Approximate values from a learned model for possibly hypothetical materials

ML-r²SCAN run on BiPS3 (I4/mcm, #140) finished: optical dielectric constant calculated with r2SCAN = 9